Neural-network predictions for possibly hypothetical materials:

## a-(ZnO)0.537(In2O3)0.25(SnO2)0.163(WO3)0.05
ML-r2SCAN+rVV10 results
remark: a learned potential made the glass
elastic modulus: 104 GPa

## amorphous Al67Hf33 oxynitride with 80% N
ML-r2SCAN+rVV10 results
remark: a learned potential made the glass
elastic modulus: 192 GPa